Predictions of a model fitted to DFT:

We ran ML-DFT-r2SCAN on amorphous Hf69Co31 oxide (remark: a learned potential made the glass) and found that its static dielectric constant is 18.
We ran ML-DFT-r2SCAN on glassy Ta0.66Ti0.23Ge0.11O2.33 (remark: a learned potential made the glass) and found that its static dielectric constant is 19.
When glassy Al0.8Lu0.15Si0.05O1.53 is calculated with ML-DFT-r2SCAN (remark: a learned potential made the glass), the static dielectric constant is 9.
When glassy Ga0.67Ca0.33O1.34 is calculated with ML-DFT-r2SCAN (remark: a learned potential made the glass), the static dielectric constant is 12.